Estimates, from a fitted model

ML-estimated Poissons ratio
SSb = 0.27
Zr2Al0.1Pb0.9C = 0.25
Ag4Si5O12 = 0.33
Rh(FeB)2 = 0.30
DyZn3As3 = 0.25
CsO3 = 0.33
AlIn4 = 0.40
PN = 0.20
Mn2.5Ni0.5In = 0.27
Ti6Ta4C7N3 = 0.21
TiCdAs2Pd2 = 0.36
Ca3Cu9N8 = 0.32
Ge1.264Al0.8Fe5.056W0.88 = 0.30
LiZn2Sn = 0.28
HfTaTiN = 0.27
Li2AgCoBrCl4 = 0.33